Estimated by a model fitted to DFT

Crystal & Space group & Case & Functional & Remark & Result \\
\hline
orthorhombic disilicon dinitride oxide & - & Au_i migration, neutral charge state & ML-r²SCAN & - & migration barrier 0.56 eV \\
monoclinic hafnium oxide & - & N_i migration, 3+ charge state & ML-estimated r²SCAN & - & migration barrier 1.93 eV \\
wurtzite aluminum nitride & - & defect pair of vanadium at an interstitial site and a tin-on-aluminum substitution & ML-HSE & - & binding energy E_b (positive = bound) for Fermi level at the conduction band minimum 1.07 eV \\
sapphire (alumina) & - & defect pair of iron at an interstitial site and a carbon-on-aluminum substitution & ML-predicted HSE & - & binding energy E_b (positive = bound) for (C_Al-Fe_i)^•• formed from C_Al^• + Fe_i^• 1.26 eV \\
SiC & P63mc & I migration by the interstitial mechanism, 4H, charge +3 & surrogate r²SCAN & - & migration barrier 3.32 eV \\
diamond cubic silicon & Fd-3m & defect pair of iron at an interstitial site and iron at an interstitial site & ML-predicted HSE & - & binding energy E_b (positive = bound) for neutral pair from neutral constituents 0.35 eV \\
zincite (zinc oxide) & - & defect pair of a lanthanum-on-zinc substitution and a barium-on-zinc substitution & estimated HSE & - & binding energy E_b (positive = bound) for Fermi level in the middle of the gap 0.05 eV \\
rhombohedral perovskite lanthanum aluminate & - & defect pair of a selenium-on-oxygen substitution and an iron-on-lanthanum substitution & estimated HSE & - & binding energy E_b (positive = bound) for (Fe_La-Se_O)^•• formed from Fe_La^× + Se_O^•• 1.26 eV \\
BeO & P63mc & C migration by the interstitial mechanism, wurtzite, charge +4 & ML-r²SCAN & - & migration barrier 2.63 eV \\
β-silicon nitride & - & Ta_i migration, 1+ charge state & ML-predicted HSE & - & migration barrier 1.01 eV \\
cuprite cuprous oxide & - & defect pair of a phosphorus-on-oxygen substitution and a phosphorus-on-oxygen substitution & estimated HSE & - & binding energy E_b (positive = bound) for (P_O-P_O)^•• formed from P_O^• + P_O^• 1.5 eV \\
zircon (ZrSiO4) & - & defect pair of a vacancy on the silicon sublattice and a cadmium-on-zirconium substitution & ML-estimated HSE & shallow levels aren't counted & (3−/6−) thermodynamic transition level above the valence band edge 3.51 eV \\